formula & symmetry & case & functional & remark & result \\
\hline
CrTi3S6 & P6322 & - & ML-DFT (r2SCAN) & - & bulk modulus 75 GPa \\
Co$_{2}$Hf$_{2}$Zn (100) surface & Immm & - & ML-RPBE & - & surface energy 1.9 J/m² \\
AlAsSb (68.75% Sb)/InAlAs (56.25% In) interface, (110) orientation, at the in-plane lattice constant of InP & - & - & ML-HSE06+SOC & this method failed a lab check & hole barrier from the first layer into the second 0.5 eV \\
body-centered tetragonal indium & - & dilute Mo solute & ML-DFT (r2SCAN) & - & heat of solution from its element 2.1 eV \\
Ba$_{0.5}$Pb$_{0.5}$TiO$_{3}$/BiScO$_{3}$ interface, (001) orientation, at the in-plane lattice constant of NaNbO$_{3}$ & - & - & an ML model of a dielectric-dependent hybrid+SOC & this method failed a lab check & electron barrier from the first layer into the second 1.1 eV \\
β-WP$_{2}$ (111)/monoclinic LaVO$_{4}$ (001) interface & - & - & ML-r2SCAN+rVV10 & this method failed a lab check & work of separation 1.0 J/m² \\
Be$_{2}$La$_{2}$O$_{7}$Si & Cm & at a temperature of 300 K & ML-DFT (r2SCAN) & - & isotopically pure lattice thermal conductivity 6 W/(m K) \\
Rb4LaFeF10 & C2/m & - & ML-hybrid DFT (HSE06) & - & electronic permittivity 2.1 \\
Gd2Ti2Sn3MoO13 & I-4 & - & ML-DFT (r2SCAN) & - & estimated band gap 1.1 eV \\
Ga$_{2}$Ni$_{3}$Zn & P4/mmm & - & ML-DFT (r2SCAN) & - & estimated band gap 0.0 eV \\
Sn (100) on a rock salt-structured TaC (110) substrate & - & - & ML-r2SCAN+rVV10 & this method failed a lab check & work of separation 2.5 J/m² \\
VPt2 on β-Ga2O3(-201) & - & - & ML-r2SCAN with HSE06 band edges & this method failed a lab check & electron barrier 0.2 eV \\
InAs0.6875P0.3125/CdSe on In0.25Al0.75As(001) & - & - & ML-HSE06+SOC & this method failed a lab check & electron barrier from the first layer into the second -0.1 eV \\
Lu$_{2}$S$_{5}$Sc$_{4}$Si & Cmcm & - & ML-hybrid DFT (HSE06) & - & estimated band gap 0.0 eV \\
amorphous Sb32B45S23 & - & - & ML-r2SCAN+rVV10 & a learned potential made the glass & density 4.4 g/cm³ \\
Fr2GeS4 & C2/m & - & ML-r2SCAN+rVV10 & - & electron effective mass 1.2 electron masses \\
Br$_{8}$H$_{2}$KU & P$\bar{1}$ & - & ML-r2SCAN+rVV10 & - & electron effective mass 17 electron masses \\
LiMnCr(AsO4)2 & Pmn21 & - & ML-r2SCAN+U & - & bulk modulus 92 GPa \\
P-3m1 SrMg2As2(10-11) on I4/mmm Ba2ZrO4(001) & - & - & ML-r2SCAN+rVV10 & this method failed a lab check & work of separation 0.9 J/m² \\
CsCuMoS$_{4}$ (213) surface & I$\bar{4}$ & - & ML-DFT (r2SCAN) & - & surface energy 0.2 J/m² \\
BaZnI3Br3 & P1 & - & ML-hybrid DFT (HSE06) & - & electronic permittivity 4.0 \\
RbP4N7 & Pnma & - & ML-DFT (r2SCAN) & - & electron effective mass 0.9 electron masses \\
amorphous SiO$_{2}$–HfO$_{2}$ dielectric stack incorporating a layer of Pm–V–O with cation fractions of 75% Pm and 25% V & - & - & ML-DFT (r2SCAN) & a learned potential made the glass; this method failed a lab check; the HfO2 is largely crystalline & threshold shift -0.42 V \\
CaSbZr (101) surface & P4/nmm & - & ML-DFT (r2SCAN) & - & surface energy 1.2 J/m² \\